These calculated values have been blurred a little, so none is exact

θ-Al2O3 [C2/m], Hf–Mg complex (Hf(Al)–Mg(Al)); approximate hybrid DFT (HSE06); E_b for Hf(Al)′ + Mg(Al)′ ⇌ (Hf(Al)-Mg(Al))′′ (energy released on pairing) -0.19 eV